Surrogate-model predictions

InGaZnO4 [P2/m], Lu on In's site next to Zn on Ga's site, an ordered alloy by surrogate DFT-HSE06 (remark: shallow levels aren't counted) → (+/0) donor level above the valence band 0.11 eV
C [Fd-3m], Al on C's site next to interstitial Li by ML-estimated DFT-HSE06 → association energy ((Al_{C}–Liᵢ)⁰ formed from Al_{C}⁻ + Liᵢ⁺, positive means attraction) 1.92 eV